We used a machine-learned model to estimate what the named method would give for every value below; these are not calculations or measurements. Some random noise has been added.

If you need the interface segregation energy (lowest-energy interface site minus semiconductor bulk site) for an interface between TiAl and Si(111) containing Be on a host lattice site (remark: an idealized interface), ML-estimated r2SCAN gives about -1.79 eV.
The ML-estimated HSE06 data give the pair dissociation energy (energy needed to split the neutral pair into isolated neutral defects) for a single Zn interstitial directly beside the Sc_Ge substitutional defect in SiGe, ordered as zinc blende (the real alloy is random) as about 3.73 eV.
Question: For the Te-on-Ge substitution immediately neighbouring a single Au interstitial in Ge (remark: all defects neutral), what is the pairwise binding energy in ML-estimated HSE06? Answer: 1.05 eV.
With ML-estimated HSE06, the pairing energy (isolated neutral defects minus neutral pair, positive if bound) for a defect pair in monolayer WS2 with one C atom adsorbed on the sheet next to one H atom adsorbed on the sheet is 1.2 eV.
Entry for a pair of adjacent defects in SiGe, ordered as zinc blende (the real alloy is random) comprising one Cu atom in place of a host Ge atom and As at a site normally held by Si: ML-estimated HSE06 neutral-pair binding energy = 1.8 eV.
The ML-estimated HSE06 prediction for the association energy (energy released on pairing, with all species neutral) of the first-neighbour pair formed by an interstitial Ag atom and substitutional P on the Si site in silicon is 0.2 eV.
Turning to a complex of Br occupying one O site and C on the O sublattice at nearest-neighbour separation in BeO (P63mc), the ML-estimated HSE06 binding energy (separated minus paired, all defects neutral) amounts to 5.4 eV.
If you need the segregation energy per atom (most stable interface position minus a position inside the semiconductor) for Al on a host lattice site at the plane of contact between Hf2Au (relaxed from COD 1510176) and Si(110) (remark: an idealized interface), ML-estimated r2SCAN gives -1.30 eV.
With the ML-estimated HSE06 functional, the pair stabilization energy (energy saved by combining two neutral defects into a neutral complex) for La2O3 (P-3m1) with P substituting for La sitting right next to a single Bi atom replacing O works out to 4.0 eV.
The defect-pair binding energy (all species neutral, positive for attraction) obtained with ML-estimated HSE06 for S at a site normally held by Ge and Ga occupying one Si site side by side in SiGe (F-43m) is 1.95 eV.
